At the ML-r2SCAN level, the (1 1 6) facet of SnGe₂SbRu₁₂ [I4̄m2] shows an adsorption energy E_ads of C at the r2SCAN level of 1.6 eV. According to ML-r2SCAN, the (1 0 1) facet of YFe [P4/mmm] has an OOH adsorption energy (r2SCAN) of 1.3 eV. According to ML-r2SCAN, the (001) surface of AlVGaF9 [P1] has a H₂O adsorption energy (r2SCAN) of -1.4 eV. At the ML-RPBE level, the (1 1 3) facet of Fe₃Ni₈ [C2/m] shows a DFT (RPBE) adsorption energy for O* of 0.0 eV. According to ML-r2SCAN, the (1 0 1̄) facet of Ti₂FeGe₂ [C2/m] has an OH adsorption energy (r2SCAN) of -1.5 eV. At the ML-r2SCAN level, the (101̄0) facet of Th₃PN₂ [P6₃/mmc] shows an adsorption energy E_ads of F at the r2SCAN level of -3.1 eV. According to ML-RPBE, the (112̄0) facet of V₃As₄ [P6₃/m] has a DFT (RPBE) adsorption energy for H* of -0.2 eV. At the ML-RPBE level, the (1 0 1̄) facet of CuTiTe₂ [P2₁/m] shows a DFT-RPBE OH adsorption energy of -0.5 eV.